Surrogate-model predictions for possibly hypothetical materials (not simulated directly).

Formula	Space group	Theory	Remark	Result
BeO(10-10) grown on BeSe(111)A, coincidence cell 3	-	ML-r²SCAN+rVV10	this method failed a lab check	work of separation W_sep 0.9 J/m²
monoclinic Sc3SnTe2	C2/c, #15	ML-DFT-HSE06	-	estimated electronic band gap 0.0 eV
Ca12Ni2Rh2AuF	P31m	ML-DFT-r2SCAN	-	estimated electronic band gap 0.0 eV
MgAg on CdSe(0001)	-	ML-DFT-r2SCAN	-	interfacial energy -0.5 J/m²